Calculated results with some random noise added

- tetragonal SrTiO3, aluminum replacing a titanium atom paired with sodium at a strontium site: approximate HSE06 (remark: sensitive to the host's soft mode; the perfect host can distort, which the reference lacks; the host may rearrange around Al_Ti–Na_Sr(0)) binding energy (positive if they attract) (Al_Ti(+1) + Na_Sr(-1) → Al_Ti–Na_Sr(0)) 0.44 eV
- wurtzite ZnO, P on interstitial sites in charge state +3: approximate HSE06 (remark: In r2SCAN a form with the displaced host atom further from the guest, or the host further rearranged, lies up to 0.3 eV below the lowest compact form; At the lowest form or the saddle a carrier is only weakly bound, and spreads over much of the supercell) migration enthalpy (within the (0 0 1) plane) 1.23 eV
- wurtzite GaN, As_N-O_N pair: approximate HSE06 neutral binding energy -0.18 eV
- TiO2 [I41/amd], mobile interstitial Cr, q = +3, anatase, unpaired electrons: 3: approximate HSE06 migration energy (in all three dimensions) 1.19 eV
- hafnon, HfSiO4, P_Si-Si_Hf complex: approximate HSE06 pair binding energy at total charge 0 0.48 eV
- zinc-blende SiGe [F-43m], B on Si's site next to C on Si's site, an ordered alloy: approximate HSE06 (remark: B_Si–C_Si(-1) can rearrange into a lower defect; B_Si(-1) can rearrange into a lower defect; C_Si(0) can rearrange into a lower defect) binding energy for all-neutral constituents 0.51 eV
- zinc-blende GaAs, first-neighbour pair formed by substitutional O on the As site and the V_Ga defect: approximate HSE06 (remark: the host may rearrange around O_As(-1); v_Ga can rearrange into a lower defect) binding energy with the Fermi level at the conduction band's bottom 1.4 eV
- rutile GeO2 [P42/mnm], first-neighbour pair formed by the Ge monovacancy and Si occupying one Ge site: approximate HSE06 (remark: Si_Ge–v_Ge can rearrange into a lower defect; v_Ge can rearrange into a lower defect) energy gain upon Si_Ge(0) + v_Ge(-3) → Si_Ge–v_Ge(-3) 0.44 eV